Estimated by a model fitted to DFT

At the surrogate hybrid DFT (HSE06) level, the aluminum–strontium complex (AlGe–SrGe) in quartz-type GeO2 shows an association energy for (Al_Ge–Sr_Ge)^2+ formed from Al_Ge^0 + Sr_Ge^2+ (positive means attraction) of 1.49 eV.
According to ML-predicted hybrid DFT (HSE06), the scandium–zinc complex (ScIn–ZnGa) in ZnGaInO4 (P2/m) (an ordered alloy) has an association energy for (Sc_In–Zn_Ga)^1- formed from Sc_In^0 + Zn_Ga^1- (positive means attraction) of 0.02 eV.